Surrogate-model predictions

estimated r2SCAN run on 4H-SiC, P atom at an interstitial site carrying total charge +1 finished: long-range migration barrier = 1.61 eV
surrogate r2SCAN run on rutile TiO2, Si on the O site paired with a O vacancy, q = 0 finished: migration energy = 1.88 eV
surrogate r2SCAN run on HfO2 [Pca21], Re(i)^+2, polar orthorhombic finished: migration barrier = 2.9 eV
ML-predicted r2SCAN run on ZnSe, +1 state of In_i, zinc-blende finished: migration energy = 1.04 eV